Calculated results with some random noise added

diamond, complex of Be in place of one C atom and S substituting for C | approximate HSE06 (remark: at or just beyond a band edge in HSE06) | E_C − ε(+1/0) 5.32 eV
theta-Al2O3, one Si atom in place of a host Al atom next to a single O vacancy | approximate HSE06 (remark: Si_Al–v_O(+3) has rearranged away from the named sites) | ε(+3/+1) measured down from the conduction band edge 3.61 eV
wurtzite GaN, Ge on Ga's site next to S on N's site | approximate HSE06 (remark: at or just beyond a band edge in HSE06) | transition level below conduction band (+2/0) -0.02 eV
rhombohedral LaAlO3, N on O's site next to N on O's site | approximate HSE06 | transition level below conduction band (0/-2) 2.46 eV
molybdenite (MoS2) in P63/mmc, C on S's site next to a vacancy of S | approximate HSE06 | CBM-referenced depth of ε(-1/-2) -0.1 eV
tetragonal SrTiO3, La_Sr-Mg_Ti complex | approximate HSE06 (remark: sensitive to the host's soft mode; the perfect host can distort, which the reference lacks; the host may rearrange around La_Sr–Mg_Ti(+1)) | CBM-referenced depth of ε(+1/-1) 2.52 eV
zinc-blende GaAs, O_As-Te_As pair | approximate HSE06 (remark: the host may rearrange around O_As–Te_As(0)) | E_C − ε(+2/0) 1.18 eV
wurtzite ZnO in P63mc, In_Zn substitution paired with Sn replacing a Zn atom | approximate HSE06 | +3/+2 level below the conduction band minimum 0.94 eV
monoclinic ZrO2, Cl on O's site | approximate HSE06 (remark: the host may rearrange around Cl_O(+3)) | depth of the +3/+1 level below the CBM 4.47 eV
anatase TiO2 in I41/amd, substitutional N on the O sublattice | approximate HSE06 (remark: the host may rearrange around N_O(+7); N_O(+7) may not be converged) | +7/+5 transition level relative to the CBM (downward) 2.19 eV
polar orthorhombic HfO2, first-neighbour pair formed by the Zr-on-Hf substitution and a single Al atom replacing Hf | approximate HSE06 (remark: the host may rearrange around Al_Hf–Zr_Hf(+2)) | +2/+1 level below the conduction band minimum 5.59 eV
wurtzite AlN in P63mc, Ca at a site normally held by Al next to a vacant N site | approximate HSE06 | CBM-referenced depth of ε(0/-1) 1.23 eV